Estimates for ideal, clean interfaces

crystal	method	remark	work of separation [J/m^2]
Fm-3m Pt(111) on Fm-3m Co2MnAl(100)	ML-r2SCAN+rVV10	-	5.32
film of tetragonal FePt(100) on B2 PrHg(110)	ML-r2SCAN+rVV10	-	3.57
Pd(001)/Ga$_2$O$_3$(11−20) (corundum structure) interface	ML-r2SCAN+rVV10	this method failed a lab check: a work of adhesion's change between two substrates	1.36
film of tetragonal Ta$_3$B$_2$(100) on tetragonal Ti$_5$Si$_4$(100)	ML-r2SCAN+rVV10	-	5.15
film of CrB-type NiB(010) on face-centered cubic Rh(100)	ML-r2SCAN+rVV10	-	4.04
Pm-3m PdCu3(100) on Pm-3m MgPd(100)	ML-r2SCAN+rVV10	-	3.22
film of cubic YSe(100) on hexagonal Hf$_5$Ge$_3$(10-10)	ML-r2SCAN+rVV10	-	1.99
P-6m2 TaN(11-20) on Pm-3m NbO(100)	ML-r2SCAN+rVV10	-	3.71